Estimated by a model fitted to DFT

Crystal & Space group & Case & Theory & Migration enthalpy [eV] \\
\hline
HfO2 & P21/c & B(i) carrying total charge -1, monoclinic & ML-r2SCAN & 1.92 \\